Surrogate-model predictions

monoclinic HfO2 (space group P21/c), Li_i defect and an extra Co atom between lattice sites side by side
functional: ML-estimated HSE06
binding energy (positive if they attract) (between neutral defects): 0.87 eV

β-Ga2O3, first-neighbour pair formed by the N-on-O substitution and the As-on-Ga substitution
functional: ML-predicted HSE06
remark: shallow levels aren't counted
transition level above valence band (+5/+3): 0.46 eV